-- ML-estimated melting point T_m of O5Y2Zr is 2500 K

Note that the room-temperature ML-estimated melting point of fluorine is 70 K.